Machine-learning estimates, not calculations

monoclinic HfO2 in P21/c, Mg on Hf's site next to O on Hf's site by estimated HSE (remark: shallow levels aren't counted) → transition level above valence band (-1/-2) 1.85 eV
β-Si3N4 in P63/m, La on Si's site next to Zr on Si's site by ML-estimated HSE (remark: shallow levels aren't counted) → transition level above valence band (+1/0) 0.66 eV
ceria (cerium(IV) oxide) in Fm-3m, cubic, Ga–Nb complex (GaO–NbCe) by surrogate HSE → binding energy (positive if they attract) (Fermi level at mid-gap) 0.76 eV
alpha-Al2O3 in R-3c, Br on O's site next to Ga on O's site by surrogate HSE (remark: shallow levels aren't counted) → transition level below conduction band (+2/+1) 4.84 eV
diamond cubic elemental silicon, Pd–Cu complex (Pd_Si–Cu_i) by ML-estimated HSE → binding energy (positive if they attract) (between neutral defects) 1.05 eV
diamond-cubic germanium in Fd-3m, cubic, Sb–N complex (Sb_Ge–N_i) by ML-estimated HSE (remark: shallow levels aren't counted) → transition level above valence band (+2/+1) 0.01 eV
bixbyite indium sesquioxide, As–Y complex (AsIn–YIn) by surrogate HSE → binding energy (positive if they attract) (Fermi level at the host's own trapped hole's level) 0.21 eV
β-gallia, C–Cl complex (C_O–Cl_i) by ML-HSE (remark: shallow levels aren't counted) → transition level above valence band (0/-1) 3.44 eV
wurtzite gallium(III) nitride in P6_3mc, hexagonal, Ag–vacancy complex (AgGa–VGa) by ML-predicted HSE (remark: shallow levels aren't counted) → transition level above valence band (-2/-3) 2.46 eV
cubic yttrium(III) oxide in Ia-3, cubic, La–Zn complex (LaY–ZnY) by surrogate HSE (remark: shallow levels aren't counted) → transition level above valence band (0/-1) 1.12 eV
α-stannous oxide in P4/nmm, tetragonal, vacancy–Cr complex (v_Sn–Cr_i) by estimated HSE → binding energy (positive if they attract) (Fermi level at mid-gap) 3.02 eV
h-boron nitride in P6_3/mmc, hexagonal, F–I complex (FN–IN) by estimated HSE (remark: shallow levels aren't counted) → transition level above valence band (-1/-2) 5.34 eV
wurtzite ZnO in P63mc, Ge on Zn's site next to interstitial Ni by ML-estimated HSE → binding energy (positive if they attract) (Ge_Zn(+2) + Ni_i(+1) → Ge_Zn–Ni_i(+3)) -1.11 eV
aluminium nitride in P6_3mc, hexagonal, As diffusing interstitially, wurtzite, 1+ charge state by ML-r²SCAN → migration barrier 1.13 eV
dicopper oxide in Pn-3m, cubic, Au diffusing interstitially, cuprite, 1+ charge state by estimated r²SCAN → migration barrier 0.5 eV
4H-carborundum, vanadium replacing C neighboring an interstitial H atom by ML-estimated HSE → binding energy (positive if they attract) (vanadium_C(+1) + H_i(-1) → vanadium_C–H_i(0)) 1.61 eV
rhombohedral LaAlO3 in R-3c, P on La's site next to Y on La's site by ML-estimated HSE → binding energy (positive if they attract) (P_La(-2) + Y_La(0) → P_La–Y_La(-2)) 0.19 eV
HfZrO4 in Pc, Ti on Zr's site next to W on Zr's site, an ordered alloy by surrogate HSE (remark: shallow levels aren't counted) → transition level above valence band (-1/-2) 4.86 eV
alpha-quartz SiO2 in P3221, Br on O's site next to interstitial N by ML-predicted HSE → binding energy (positive if they attract) (Br_O(+1) + N_i(-1) → Br_O–N_i(0)) 2.27 eV
monoclinic zirconium oxide, Cd–vacancy complex (CdZr–VZr) by ML-HSE → binding energy (positive if they attract) (Cd_Zr(-2) + v_Zr(-4) → Cd_Zr–v_Zr(-6)) -1.09 eV
zinc blende ZnSe, C–C complex (CSe–CZn) by surrogate HSE → binding energy (positive if they attract) (C_Se(-2) + C_Zn(0) → C_Se–C_Zn(-2)) 1.34 eV
carbon in Fd-3m, cubic, As diffusing interstitially, diamond-cubic, 1- charge state by estimated r²SCAN → migration barrier 4.83 eV
magnesia in Fm-3m, cubic, Sn diffusing interstitially, rock-salt, neutral charge state by ML-predicted r²SCAN → migration barrier 0.87 eV
rutile stannic oxide, Mg–Co complex (Mg_Sn–Co_i) by surrogate HSE (remark: shallow levels aren't counted) → transition level below conduction band (+1/0) 1.28 eV